| Crystal | Symmetry | Case | Functional | Remark | Result |
|---|---|---|---|---|---|
| BaAg₂SiSe₃S | P1 | - | ML-r2SCAN+rVV10 | - | hole effective mass 0.40 m_0 |
| Sc-doped Al at 500 K | - | - | ML-r2SCAN meta-GGA | - | ΔG_seg at grain boundaries -0.38 eV |
| Ba₂Ag₂O₃(001) surface | C2/m | - | ML-r2SCAN+rVV10 | - | surface energy 0.62 J/m² |
| KV₂AsO₈ | C2/m | calculated at 300 K | ML-r2SCAN meta-GGA | - | monoisotopic lattice thermal conductivity 1.84 W/mK |
| LiCa₃SbO₆ | R3̄c | - | ML-r2SCAN meta-GGA | - | hole effective mass 3.01 m_0 |
| amorphous Nb0.8Hf0.2O1.75N0.44 on 4H-SiC | - | - | ML-r2SCAN with hybrid band edges | a learned potential made the glass; this method failed a lab check | electron barrier height -0.60 eV |
| Sr₃Mg₆FeRuPt₆ | Pm | - | ML-r2SCAN meta-GGA | - | intraband plasma frequency 2.65 eV |
| La₂AlRhO₆ | Pmc2₁ | - | ML-r2SCAN meta-GGA | - | K_0 187 GPa |